ZnSe/CdS0.4375Se0.1875Te0.375 interface on InAs0.9375P0.0625(110) by ML-HSE06 + spin-orbit coupling (remark: this method failed a lab check) → conduction-band offset (CdS0.4375Se0.1875Te0.375 minus ZnSe) -0.01 eV